Output of a DFT surrogate for possibly hypothetical materials (not calculations).

the junction between AlGaAs (37.5% Al) and In0.25Al0.5625Ga0.1875As0.375Sb0.625, (001) orientation, at the in-plane lattice constant of GaAs was studied in ML-HSE06+SOC (remark: this method failed a lab check), where its electron barrier from the first layer into the second equals -0.14 eV.